According to ML-r²SCAN, LaAg2PdPt2Au2 [#25] has a shear modulus G of 38.0 GPa.
According to an ML model of the study of a defect (r2SCAN, against HSE06's band edges), the zinc interstitial (Zn_i) in orthorhombic CaTa2O6 (remark: further charges may be stable) has an E_f(defect) at E_F = (E_V + E_C)/2 for the most favorable chemical potentials of -1.16 eV.
According to ML-HSE, LiInSi2O6 [#15] has an ε_s of 7.4.
At the ML-r²SCAN level, a-Al0.52Ta0.34Ti0.1Si0.04O1.91 (remark: a learned potential made the glass) shows a predicted E_g including tail states of 3.39 eV.